Rough figures, taken from calculations and perturbed at random

{"formula": "wurtzite ZnO", "sg": "P63mc", "case": "F on the O sublattice with Ag occupying one Zn site as its nearest neighbour", "xc": "approximate HSE06", "complex binding energy with E_F at mid-gap [eV]": 0.84}
{"formula": "silicon", "case": "complex of the Si vacancy and a Li_i interstitial", "xc": "approximate HSE06", "remark": "the atom fills the vacancy; the host may rearrange around v_Si(-2)", "binding energy of the pair in charge state -2 [eV]": 1.34}
{"formula": "ZrSiO4", "case": "interstitial Ru atoms with charge +1, zircon-type, unpaired electrons: 1", "xc": "approximate r2SCAN", "remark": "If the spin changes on the way, to 3 unpaired electrons, the barrier in r2SCAN could be as low as 1.00 eV; If the spin changes on the way, to 3 unpaired electrons, the barrier in HSE06 could be as low as 1.02 eV", "hopping barrier for long-range diffusion (at least along [0 0 1]) [eV]": 1.13}
{"formula": "In0.5Ga0.5As, with In and Ga in alternate (001) planes (the real alloy is mostly random)", "case": "nearest-neighbor pair of a vacancy on the As site and Si substituting for In", "xc": "approximate HSE06", "pair binding energy (Si_In(+1) + v_As(+1) → Si_In–v_As(+2)) [eV]": -0.79}
{"formula": "In2O3", "case": "Mg_In-V_In pair in the -4 charge state, bixbyite", "xc": "approximate r2SCAN", "remark": "The guest and the vacancy have formal charges of one sign, so they may repel, and be kept together only by the definition", "activation energy for migration (in all three dimensions) [eV]": 2.3}
{"formula": "monoclinic ZrO2", "sg": "P21/c", "case": "Ge on the Zr sublattice directly beside a single Sr atom replacing Zr", "xc": "approximate HSE06", "remark": "the host may rearrange around Ge_Zr–Sr_Zr(0)", "transition level above valence band (0/-2) [eV]": 1.66}
{"formula": "theta-Al2O3", "case": "Al vacancy beside N at an O site", "xc": "approximate HSE06", "remark": "N_O–v_Al can rearrange into a lower defect; the host may rearrange around v_Al(+1)", "binding energy (positive if they attract) (N_O(+2) + v_Al(+1) → N_O–v_Al(+3)) [eV]": 6.42}
{"formula": "InGaZnO4", "sg": "P2/m", "case": "Sn_Ga substitutional defect as a nearest neighbour of the Al_Zn substitutional defect, an ordered alloy", "xc": "approximate HSE06", "defect-pair binding energy for Al_Zn(+1) + Sn_Ga(+1) → Al_Zn–Sn_Ga(+2) [eV]": -0.11}
{"formula": "MgO", "sg": "Fm-3m", "case": "N atom occupying an O site next to Sc replacing a Mg atom", "xc": "approximate HSE06", "binding energy for N_O(-1) + Sc_Mg(+1) → N_O–Sc_Mg(0) [eV]": 0.69}
{"formula": "m-HfO2", "case": "S_O substitution next to tungsten on the hafnium site", "xc": "approximate HSE06", "remark": "S_O–W_Hf(+6) may not be converged; the host may rearrange around S_O–W_Hf(+6); a level of S_O–W_Hf may be missing", "charge transition level (+6/+4) below the conduction band minimum [eV]": 3.87}
{"formula": "wurtzite GaN", "case": "substitutional silicon on the gallium sublattice next to a missing nitrogen atom", "xc": "approximate HSE06", "binding energy (positive if they attract) (Fermi level at mid-gap) [eV]": -1.83}
{"formula": "tetragonal SrTiO3", "sg": "I4/mcm", "case": "F on O's site next to Na on Sr's site", "xc": "approximate HSE06", "remark": "sensitive to the host's soft mode; the perfect host can distort, which the reference lacks", "binding energy for E_F pinned at mid-gap [eV]": -0.13}
{"formula": "β-Ga2O3", "case": "1NN complex of substitutional Fe on the Ga site with Cl substituting for O", "xc": "approximate HSE06", "binding energy associated with Cl_O(+1) + Fe_Ga(0) → Cl_O–Fe_Ga(+1) [eV]": 0.22}
{"formula": "diamond", "case": "O on C's site next to Sn on C's site", "xc": "approximate HSE06", "E(+1/0) − E_VBM [eV]": 1.08}
{"formula": "YOF", "sg": "R-3m", "case": "C atom at an interstitial site with charge -2, rhombohedral", "xc": "approximate r2SCAN", "remark": "At the highest saddle the closed shell isn't the lowest electronic state", "rate-limiting migration barrier (within the (0 0 1) plane) [eV]": 2.52}
{"formula": "4H-SiC", "case": "complex of substitutional Be on the Si sublattice and N substituting for C", "xc": "approximate HSE06", "binding energy (positive if they attract) (Be_Si(-1) + N_C(+1) → Be_Si–N_C(0)) [eV]": 1.18}